Compound; Space group; Theory; Shear modulus [GPa]
SnRh3As2; P6/mmm; ML-DFT (r2SCAN); 68
monoclinic LaCoAl; C2/m; ML-DFT (r2SCAN); 35.3